{"formula": "TbNbAlVMo", "sg": "I4/mmm, #139", "xc": "ML-DFT (r2SCAN)", "Debye temp. [K]": 307}
{"formula": "intermetallic SrCoZn2Ga", "sg": "P4/mmm, #123", "xc": "ML-DFT (r2SCAN)", "Debye temp. [K]": 305}
{"formula": "intermetallic DyNi9In2", "sg": "P4/mbm, #127", "xc": "ML-DFT (r2SCAN)", "Debye temp. [K]": 380}
{"formula": "Pr2HfZn2Sn3B", "sg": "P4/nmm, #129", "xc": "ML-DFT (r2SCAN)", "Debye temp. [K]": 275}
{"formula": "manganese ruthenium germanide (Mn2RuGe)", "sg": "F-43m, #216", "xc": "ML-DFT (r2SCAN)", "Debye temp. [K]": 321}
{"formula": "intermetallic In3Fe9Pd4Rh8", "sg": "R-3m, #166", "xc": "ML-DFT (r2SCAN)", "Debye temp. [K]": 337}
{"formula": "zinc tin oxide (Zn2Sn3O8)", "sg": "C2/m, #12", "xc": "ML-DFT (r2SCAN)", "Debye temp. [K]": 412}
{"formula": "indium copper silicide (In4CuSi4)", "sg": "C2/m, #12", "xc": "ML-DFT (r2SCAN)", "Debye temp. [K]": 252}
{"formula": "intermetallic V5Ga3", "sg": "C2/m, #12", "xc": "ML-DFT (r2SCAN)", "Debye temp. [K]": 474}
{"formula": "lithium calcium tantalum oxide (Li3Ca2TaO6)", "sg": "Fddd, #70", "xc": "ML-DFT (r2SCAN)", "Debye temp. [K]": 545}
{"formula": "intermetallic AlZn3InPd7", "sg": "P4/mmm, #123", "xc": "ML-DFT (r2SCAN)", "Debye temp. [K]": 304}
{"formula": "aluminum carbide (AlC)", "sg": "P2_1/m, #11", "xc": "ML-DFT (r2SCAN)", "Debye temp. [K]": 880}